Machine-learning estimates, not calculations

At the ML-predicted r2SCAN+rVV10 level, BiF3(100) (Pnma) with a Pd4S(110) (P-421c) overlayer (remark: this method failed a lab check: work of separation) shows an ideal work of separation of 1.01 J/m^2.

At the ML-predicted r2SCAN+rVV10 level, P-6m2 ZrTe(11-20) on Fm-3m Ag(110) shows an ideal work of separation of 1.33 J/m^2.

According to ML-predicted r2SCAN+rVV10, Gd2Sn2O7(110) (Fd-3m) with a Te(10-10) (P3121) overlayer has an ideal work of separation of 0.31 J/m^2.

At the ML-predicted r2SCAN+rVV10 level, I4/mcm TiSb2(112) on Pm-3m HoRh(100) shows an ideal work of separation of 3.22 J/m^2.

At the ML-predicted r2SCAN+rVV10 level, Sb2Te3(0001) (R-3m) with a Ga2O3(0001) (R-3c) overlayer shows an ideal work of separation of 0.39 J/m^2.

At the ML-predicted r2SCAN+rVV10 level, Cd(0001) deposited on KBr(001) (remark: this method failed a lab check: a work of adhesion's change between two substrates) shows an ideal work of separation of 0.3 J/m^2.

At the ML-predicted r2SCAN+rVV10 level, LaPt2(100) (Fd-3m) with a NbGa3(101) (I4/mmm) overlayer shows an ideal work of separation of 2.8 J/m^2.

According to ML-predicted r2SCAN+rVV10, TiSi2(001) (Cmcm) with a PdCoO2(01-12) (R-3m) overlayer has an ideal work of separation of 2.6 J/m^2.

According to ML-predicted r2SCAN+rVV10, K(110) deposited on O-terminated PdCoO2(0001) (remark: this method has passed no lab check, and failed one on pairs that react) has an ideal work of separation of 2.74 J/m^2.

At the ML-predicted r2SCAN+rVV10 level, Fm-3m Cu(100) on Immm Rb2PtS2(011) (remark: this method failed a lab check: work of separation) shows an ideal work of separation of 0.76 J/m^2.

According to ML-predicted r2SCAN+rVV10, Al2O3(100) (C2/m) with a TiAl(001) (P4/mmm) overlayer (remark: this method failed a lab check: work of separation) has an ideal work of separation of 2.2 J/m^2.

At the ML-predicted r2SCAN+rVV10 level, NbRh3(100) (Pm-3m) with a Ru(10-10) (P63/mmc) overlayer shows an ideal work of separation of 5.81 J/m^2.

According to ML-predicted r2SCAN+rVV10, Lu(10-10) (P63/mmc) with a HfB12(110) (Fm-3m) overlayer has an ideal work of separation of 5.42 J/m^2.

According to ML-predicted r2SCAN+rVV10, R3m NiS(02-21) on R-3m Bi2Se3(0001) (remark: this method failed a lab check: work of separation) has an ideal work of separation of 0.43 J/m^2.

According to ML-predicted r2SCAN+rVV10, Re(0001) on Sc-ended ScB2(11−21) (aluminium diboride structure) (remark: this method has passed no lab check, and failed one on pairs that react) has an ideal work of separation of 2.97 J/m^2.

According to ML-predicted r2SCAN+rVV10, Pm-3m PaIr3(100) on R-3m AgScO2(01-12) (remark: this method failed a lab check: work of separation) has an ideal work of separation of 2.17 J/m^2.